# A fitted model's guesses for known or invented materials (not simulated directly)

ML-r²SCAN+rVV10 run on amorphous Ta42Hf29Zr29 oxide (remark: a learned potential made the glass) finished: density = 7.66 g/cm³
ML-DFT-r2SCAN run on Mn3Zn (space group P4/mmm, #123), (102) surface plane finished: work function = 4.27 eV
ML-r²SCAN+rVV10 run on amorphous Ti53Y41Zr6 oxide (remark: a learned potential made the glass) finished: formation energy = -3.60 eV/atom
ML-r²SCAN+rVV10 with HSE06 band edges run on P4/mmm platinum manganese (101) on top of P-6m2 gallium selenide (0001) (remark: this method failed a lab check) finished: electron barrier = 0.52 eV
ML-DFT-HSE06 run on Na2TlGdCl6 (space group R-3, #148), (10-10) surface plane, from the bulk band edges finished: ionization potential = 7.32 eV
ML-DFT-HSE06 run on O2Cu4SnGe3 (space group P-4m2, #115) finished: predicted band gap = 0.00 eV
ML-DFT-r2SCAN run on Mg21Ta10N30 (space group Cm) finished: energy of formation = -1.22 eV per atom
ML-r²SCAN+rVV10 run on Pnma Ru2Si (001)/Pa-3 SrN2O6 (100) interface, fit 2 (remark: this method failed a lab check) finished: work of separation = 1.02 J/m²
ML-r²SCAN+rVV10 run on TlAsO2 (space group P2_1/c, #14) finished: shear modulus = 10.8 GPa
ML-DFT-r2SCAN run on NaBeF3 (space group Pnma, #62) (remark: without LO-TO splitting) finished: top optical phonon = 942 cm⁻¹
ML-DFT-r2SCAN run on LuCoTe (space group F-43m, #216) finished: hole mass = 0.53 m_e
ML-RPBE run on La2BiO2 (space group I4/mmm), (103) surface finished: adsorption energy of OH by RPBE = -1.02 eV
ML-r²SCAN+rVV10 run on Sr4Si2SnS4O (space group Immm, #71) finished: bulk modulus = 53 GPa
ML-DFT-HSE06 run on C13H13ClCuN2O3 (space group P-1, #2) finished: predicted band gap = 3.38 eV
ML-r²SCAN+rVV10 run on amorphous Ca51Hf49 oxynitride with 36% N (remark: a learned potential made the glass) finished: formation energy = -2.72 eV/atom
ML-DFT-r2SCAN run on SiPd9PtAu (space group R3m, #160) finished: mean linear thermal expansion at 300 K = 12.0 ppm/K
ML-DFT-r2SCAN run on GaAl4 (space group P3_121, #152), (0001) surface plane finished: surface energy = 0.73 J/m²
ML-DFT-r2SCAN run on largely disordered thallium/a-HfO2 interface, with 2 interfacial O atoms per nm² (remark: a learned potential made the glass; this method failed a lab check) finished: effective work function = 4.65 eV
ML-DFT-r2SCAN run on amorphous SiO2/HfO2 with an oxide layer of 75% La and 25% Zr (remark: a learned potential made the glass; this method failed a lab check; the HfO2 is largely crystalline) finished: threshold shift = -0.522 V
ML-DFT-r2SCAN run on BaAuGa (space group P63/mmc) finished: energy of formation = -0.67 eV per atom
ML-DFT-HSE06 run on Hf3Fe8Si (space group R3m) finished: predicted band gap = 0.00 eV
ML-DFT-r2SCAN run on LaSrZnN (space group P4/nmm), (112) surface finished: work function = 2.35 eV
ML-r²SCAN+rVV10 run on P42/mnm ZnF2(110) on Fm-3m HfO2(111) (remark: this method failed a lab check) finished: work of separation = 1.22 J/m²
ML-DFT-r2SCAN run on crystalline Mo3WN4/a-ZrO2 interface, with 2 interfacial O atoms per nm² (remark: a learned potential made the glass) finished: unrelaxed work of separation = 3.37 J/m²
ML-r²SCAN+rVV10 with HSE06 band edges run on Pnma gadolinium scandate (110)/I-42d copper aluminum ditelluride (110) interface (remark: 4f levels left out) finished: valence offset (film less substrate) = -2.84 eV
ML-DFT-r2SCAN run on ScB2 on Ga2AsP(001) finished: interface energy = 0.75 J/m²
ML-r²SCAN+rVV10 run on 1L tin selenide/thallium (0001) finished: unrelaxed work of separation = 0.54 J/m²
ML-HSE06 on a learned potential's paths run on C15H17AgN2O2S (space group P-1, #2), oxygen diffusion via vacancies, ion charge: -2, path: the easiest finished: migration barrier = 1.12 eV
ML-DFT-r2SCAN run on Ge2HfTaON5 (space group Cmc2_1, #36) finished: bulk modulus = 168 GPa
ML-DFT-r2SCAN run on Tl2Hg3I8 (space group C2/m, #12) finished: energy of formation = -0.46 eV per atom
ML-DFT-r2SCAN run on La4Rh3Ge (space group Pmm2, #25) finished: shear modulus = 15.6 GPa
ML-r²SCAN with HSE06 band edges run on interface between ScRh and 6H-SiC (000-1) (remark: this method failed a lab check) finished: electron barrier = 1.58 eV